Surrogate-model predictions

| compound | space group | system | method | binding energy for W_Hf(-6) + O_i(-2) → W_Hf–O_i(-8) [eV] |
|---|---|---|---|---|
| HfO2 | Pca21 | 1NN complex of the W_Hf substitutional defect with an interstitial O atom | ML-predicted HSE06 | -0.18 |